These calculated values have been blurred a little, so none is exact.

Here the interface separation energy for a DyH2(111) [Fm-3m]/LaSn3(111) [Pm-3m] stack is given by approximate r2SCAN+rVV10 as about 1.28 J/m2.
The short answer is that the approximate r2SCAN+rVV10 (Ansatz, mesh ang: 32) GB segregation energy E_seg per defect for a Σ11(113) grain boundary in Co with N in hole 1, in a 2-fold cell is -0.74 eV.
For reference, the approximate r2SCAN meta-GGA [0 1 0] migration barrier for In_i migration in β-Ga2O3 (+3 charge state) (remark: In r2SCAN a form with the displaced host atom further from the guest, or the host further rearranged, lies up to 0.2 eV below the lowest compact form) is about 0.95 eV.
The table lists the approximate HSE06 hybrid DFT pair binding energy (positive means attraction) for Fermi energy at the conduction band edge for a nearest-neighbor Va_O–Al_Mg pair in rock-salt MgO as -0.1 eV.
In the approximate HSE06 + SOC description of the junction between InAlP (In content 6.25%) and GaP, pseudomorphic on GaP(001), the VBO (In0.0625Al0.9375P − GaP) is about -0.63 eV.
The table lists the approximate HSE06 hybrid DFT site-energy difference ΔE (In0.5Ga0.5P interior − GaAs interior) for tin substituted for gallium or indium at the interface between In0.5Ga0.5P and the GaAs(001) substrate (1.56×10¹⁴ atoms/cm²) as about 0.03 eV.
For a nearest-neighbor Va_O–Ti_In pair in bixbyite In2O3 (Ia-3), the pair binding energy (positive means attraction) for neutral defects expected from approximate HSE06 hybrid DFT is about -0.13 eV.
The value we adopt for the approximate r2SCAN+rVV10 with HSE06 band edges p-SBH of a film of ZrTe3(001) [P2_1/m] on Ba2CaWO6(110) [I4/m] (remark: this method failed a lab check: a barrier's change between two metals on one substrate) is 2.21 eV.
Density functional theory with approximate HSE06 hybrid DFT puts the (+3/+2) level's depth below the conduction band minimum for a nearest-neighbor Va_N–C_N pair in sinoite (Si2N2O) (remark: C_N–v_N can rearrange into a lower defect) at about 6.53 eV.
When S for Si in plane 1 (site 2, with 2 Ti and 3 Si as neighbours) at a contact of amorphous Ti0.50Si0.50 on Si, sample 6 is treated with approximate r2SCAN (VASP, relaxed), the electron SBH shift is -0.07 eV.
For the SiC2N4(110) [Pn-3m]/BeS(110) [F-43m] interface, approximate r2SCAN+rVV10 with HSE06 band edges gives the CBO (SiC2N4 − BeS) as 1.16 eV.
